{"formula": "hexagonal TmTi2GeN2 (20-21)", "sg": "P6_3/mmc, no. 194", "xc": "ML-DFT-r2SCAN", "surface energy γ [J/m²]": 1.60}
{"formula": "non-crystalline Co68N32 (2.450 g/cm3)", "xc": "ML-r2SCAN+rVV10", "remark": "a learned potential made the glass", "formation energy per atom (E_form) [eV atom⁻¹]": 0.27}